These calculated values have been blurred a little, so none is exact

1. monoclinic HfO2 [P2_1/c, #14], vacancy-assisted diffusion of substitutional Sn on Hf sites, -4 charge state: approximate r2SCAN meta-GGA energy barrier for migration along [0 0 1] 2.7 eV
2. α-Al2O3 [R-3c, #167], (Ge(Al) + Ge(Al)) complex: approximate HSE06 hybrid DFT Eb (neutral defects, energy released on pairing) 1.41 eV